GdSi on top of H-terminated diamond (110) | ML-r2SCAN meta-GGA | interfacial energy σ: 0.35 J m-2
Al5Co2Ta (I4/mmm), neutral V_Co, cobalt-rich environment | ML-r2SCAN meta-GGA | E_f: 1.33 eV
Zr2BaAg2S6 (P-31m) | ML-r2SCAN meta-GGA | hole effective mass: 0.66 m₀
In0.1875Ga0.8125As/In0.5Ga0.5P on AlAs0.875P0.125(001) | ML-HSE06 + SOC (remark: this method failed a lab check) | conduction band lineup (second layer measured from the first layer): 0.37 eV
TiN (Fm-3m), neutral Ti vacancy, Ti-rich | ML-r2SCAN meta-GGA | E_f: 2.93 eV
Ba3Si2B6O16 (P-1), 300 K | ML-r2SCAN meta-GGA | isotopically pure κph: 3.5 W/m·K
Th2As2S (Pnma) | ML-r2SCAN+rVV10 | E_f: -1.75 eV per atom
Sn2Bi2O7 (Fd-3m) | ML-HSE06 with spin-orbit coupling where it matters, over all directions | average electron effective mass: 0.61 m₀